Estimates for ideal, clean interfaces

{"formula": "P6/mmm LaZn5(0001) on R-3m GeSb2Te4(0001)", "xc": "ML-r²SCAN+rVV10", "remark": "this method failed a lab check: work of separation", "work per unit area to separate the interface into two free surfaces [J/m²]": 1.19}
{"formula": "P6/mmm TaB2(10-11) on top of P6_3/mmc Ta2GaC(0001)", "xc": "ML-r²SCAN+rVV10", "work per unit area to separate the interface into two free surfaces [J/m²]": 4.77}